These calculated values have been blurred a little, so none is exact.

The approximate r²SCAN+rVV10 result for the work per unit area to separate the interface into two free surfaces of Pm-3m LaAlO3(110) on R-3m Sb2Te3(0001) is 0.4 J/m2.
Modelling the Ga_Al-Zr_Al associate in alpha-Al2O3 with approximate hybrid DFT (HSE06), one finds that the E_bind for neutral pair from neutral constituents (positive means attraction) is about 0.03 eV.
In this work, the interface segregation energy with respect to a bulk-like site in GaN for the Al0.25Ga0.75N/GaN(0001) heterojunction with an interfacial Cl interstitial (incorporated dose: 2.85x10^14 at/cm2) (remark: a nearly equal site gives another shift) at the approximate DFT (r2SCAN) level is -0.07 eV.
[approximate hybrid DFT (HSE06)] The E_bind for H_i[+1] + H_i[+1] + 2 e⁻ -> (H_i–H_i)[0] (positive means attraction) for the H_i-H_i associate in α-SnO is about 1.4 eV.
For the Ga_Zn-H_i associate in InGaZnO4 (P2/m, no. 10, chemically ordered alloy), the E_bind for n-type limit, E_F = E_c (positive means attraction) at the approximate hybrid DFT (HSE06) level of theory is about -0.75 eV.
Checked the approximate DFT (r2SCAN) 3D migration barrier for vacancy-mediated Ru diffusion on the Co sublattice in hcp Co and got 0.9 eV.
For Li interstitial migration in GaAs (1+ charge state), approximate hybrid DFT (HSE06) gives the 3D migration barrier as 0.3 eV.
Question: For Si-site In at the junction of amorphous Ti0.50Si0.50 with Si (sample no. 4, layer 2, site no. 4, local environment: 1 Ti, 4 Si), what is the ΔΦ_Bn in approximate r²SCAN (VASP, relaxed, spin orbit: False)? Answer: about 0.1 eV.
Question: For a SnS2/BiOI van der Waals heterostructure, what is the conduction band offset of the top layer with respect to the bottom layer in approximate r²SCAN+rVV10 with HSE06 band edges? Answer: about 0.16 eV.
For As in place of Ge or Si at the interface of Si0.75Ge0.25 on Si(110) (1.19×10¹⁴ per cm²) (remark: the alloy is an ordered stand-in), approximate hybrid DFT (HSE06) gives the interface segregation energy with respect to a bulk-like site in Si0.75Ge0.25 as about 0.01 eV.
For a Σ9(221) grain boundary in Ir with O at interstitial site 1, the GB segregation energy E_seg per defect expected from approximate r²SCAN (VASP, on a learned potential's structure, cutoff ev: 450, mesh ang: 32) is -0.69 eV.
For the E_bind for neutral pair from neutral constituents (positive means attraction) for the Sc_Ga-F_i associate in GaN (remark: Sc_Ga–F_i can rearrange into a lower defect; F_i can rearrange into a lower defect), the approximate hybrid DFT (HSE06) value is 1.10 eV.
